1. monoclinic vanadium dioxide fluoride (Cc): ML-r2SCAN meta-GGA ε_s 29.9
2. amorphous Si₀.₇₂Ta₀.₂₃Al₀.₀₅O₁.₈₈N₀.₁₄: ML-HSE06 hybrid DFT (remark: a learned potential made the glass) estimated electronic gap counting tail states 4.21 eV